Estimates from a network trained on simulations for real and hypothetical materials (not simulated directly)

[ML-r2SCAN with HSE06's shift] amorphous LaCaOxNy (La:Ca = 68:32, O:N = 54:46) (remark: a learned potential made the glass; this method failed a lab check): predicted Tauc gap = 2.6 eV